ML estimates:

compound & functional & remark & n-type Schottky barrier [eV] \\
\hline
hafnium carbide on top of gallium nitride (10$\bar{1}$0) & ML-r2SCAN with HSE06 band edges & this method failed a lab check & 0.72 \\
Mg$_2$Cu on top of zinc selenide (001) & ML-r2SCAN with HSE06 band edges & this method failed a lab check & 0.53 \\
Au5Sn on c-BN(110) & ML-r2SCAN with HSE06 band edges & this method failed a lab check & 2.29 \\
Ca$_3$Au on top of cadmium selenide (10$\bar{1}$0) & ML-r2SCAN with HSE06 band edges & this method failed a lab check & -0.50 \\
titanium trialuminide on top of zinc oxide (10$\bar{1}$0) & ML-r2SCAN with HSE06 band edges & this method failed a lab check & -0.36 \\
ScAg on top of SiGe (100) & ML-r2SCAN with HSE06 band edges & this method failed a lab check & 0.27 \\
Ti$_2$Ga$_3$ on top of germanium (110) & ML-r2SCAN with HSE06 band edges & this method failed a lab check & 0.48 \\
TiCu2Al on H-terminated diamond(111) & ML-r2SCAN with HSE06 band edges & this method failed a lab check & 4.81 \\
IrGe on top of AlGaSb$_2$ (001) & ML-r2SCAN with HSE06 band edges & this method failed a lab check & 0.48 \\
purple plague on top of AlGaN$_2$ (0001) & ML-r2SCAN with HSE06 band edges & this method failed a lab check & 1.19 \\
titanium aluminum carbide 312 on top of α-Ga$_2$O$_3$ (0001) & ML-r2SCAN with HSE06 band edges & this method failed a lab check & -0.20 \\
titanium phosphide on top of aluminum nitride (000$\bar{1}$) & ML-r2SCAN with HSE06 band edges & this method failed a lab check & 1.93 \\
Sr$_5$Si$_3$ on top of AlGaN$_2$ (10$\bar{1}$0) & ML-r2SCAN with HSE06 band edges & this method failed a lab check & 1.85 \\
ScGa$_3$ on top of aluminum antimonide (001) & ML-r2SCAN with HSE06 band edges & this method failed a lab check & 0.76 \\
Au$_2$Bi on top of α-Ga$_2$O$_3$ (0001) & ML-r2SCAN with HSE06 band edges & this method failed a lab check & 1.62 \\
ScCo on 4H-SiC(0001) & ML-r2SCAN with HSE06 band edges & this method failed a lab check & 1.26 \\
V$_3$Ir on top of germanium (111) & ML-r2SCAN with HSE06 band edges & this method failed a lab check & 0.60 \\
PtSb on top of silicon (100), with Ir segregation & ML-r2SCAN with HSE06 band edges & this method failed a lab check & 0.71 \\
Hf5Si3 on Si(001), with segregated O & ML-r2SCAN with HSE06 band edges & this method failed a lab check & 0.30 \\
Hf on SiGe(001) & ML-r2SCAN with HSE06 band edges & this method failed a lab check & 0.43 \\
lanthanum tristannide on top of aluminum nitride (000$\bar{1}$) & ML-r2SCAN with HSE06 band edges & this method failed a lab check & 2.93 \\
zirconium disilicide on top of gallium nitride (10$\bar{1}$0) & ML-r2SCAN with HSE06 band edges & this method failed a lab check & 0.74 \\
pentavanadium trisilicide on top of zinc telluride (001) & ML-r2SCAN with HSE06 band edges & this method failed a lab check & 1.37 \\
NbIr on top of c-BN (110) & ML-r2SCAN with HSE06 band edges & this method failed a lab check & 3.05 \\
titanium carbide on top of silicon (100) & ML-r2SCAN with HSE06 band edges & this method failed a lab check & 0.31 \\
MgCu$_2$ on top of zinc oxide (000$\bar{1}$) & ML-r2SCAN with HSE06 band edges & this method failed a lab check & 0.18 \\
copper disulfide on top of germanium (111) & ML-r2SCAN with HSE06 band edges & this method failed a lab check & 0.38 \\
LaCu$_2$ on top of Ga$_2$AsSb (110) & ML-r2SCAN with HSE06 band edges & this method failed a lab check & 0.05 \\
diplatinum silicide on top of germanium (110) & ML-r2SCAN with HSE06 band edges & this method failed a lab check & 0.63 \\
ScRe$_2$ on top of β-Ga$_2$O$_3$ (001) & ML-r2SCAN with HSE06 band edges & this method failed a lab check & -0.02 \\
LaPt2 on ZnTe(001) & ML-r2SCAN with HSE06 band edges & this method failed a lab check & 0.81 \\
PtSn on top of zinc telluride (001) & ML-r2SCAN with HSE06 band edges & this method failed a lab check & 1.24 \\